A fitted model's guesses for materials that may not exist (not calculations):

ML-r²SCAN+rVV10 run on amorphous Ni85Nb15 oxide (remark: a learned potential made the glass) finished: mass density ρ_m = 5.56 g/cm3
ML-r²SCAN+rVV10 run on a-La₀.₇₅Hf₀.₂₅O₁.₄₃₈N₀.₁₂₅ (remark: a learned potential made the glass) finished: mass density ρ_m = 6.96 g/cm3
ML-r²SCAN+rVV10 run on a-Si₃₃As₃₆Se₃₁ (remark: a learned potential made the glass) finished: mass density ρ_m = 3.69 g/cm3
ML-r²SCAN+rVV10 run on a-(SiO₂)₀.₆₇(MgO)₀.₃₃ (remark: a learned potential made the glass) finished: mass density ρ_m = 2.55 g/cm3
ML-r²SCAN+rVV10 run on a-(TiO₂)₀.₆₃₆(Nb₂O₅)₀.₁₃₆(BaO)₀.₂₂₇ (remark: a learned potential made the glass) finished: mass density ρ_m = 4.48 g/cm3
ML-DFT-r2SCAN run on amorphous Fe34La31B35 (remark: a learned potential made the glass) finished: mass density ρ_m = 6.24 g/cm3
ML-DFT-r2SCAN run on a-Ti₃₅W₂₈N₃₇ (remark: a learned potential made the glass) finished: mass density ρ_m = 9.67 g/cm3
ML-r²SCAN+rVV10 run on a-Al₄Ge₁₆Te₂₆S₅₄ (remark: a learned potential made the glass) finished: mass density ρ_m = 3.60 g/cm3
ML-r²SCAN+rVV10 run on a-(Ta₂O₅)₀.₆₅(B₂O₃)₀.₂₃(Sc₂O₃)₀.₁₂ (remark: a learned potential made the glass) finished: mass density ρ_m = 6.30 g/cm3
ML-r²SCAN+rVV10 run on a-(ZrO₂)₀.₆₂₄(Y₂O₃)₀.₂₇₄(TiO₂)₀.₁₀₂ (remark: a learned potential made the glass) finished: mass density ρ_m = 5.27 g/cm3
ML-DFT-r2SCAN run on Fe₈₉Sc₁₁ metallic glass (remark: a learned potential made the glass) finished: mass density ρ_m = 6.92 g/cm3
ML-r²SCAN+rVV10 run on a-(SnO₂)₀.₆₇₇(GeO₂)₀.₁₆₉(In₂O₃)₀.₀₅₈(ZnO)₀.₀₉₅ (remark: a learned potential made the glass) finished: mass density ρ_m = 6.24 g/cm3